Estimates, from a fitted model

Inset: Ca19Cu8N7 (Fm-3m, no. 225); ML-estimated lattice constant a = 7.42 Å.

Inset: Ti0.9Ga0.1N1.33 (Fm-3m, no. 225); ML-estimated lattice constant a = 4.936 Å.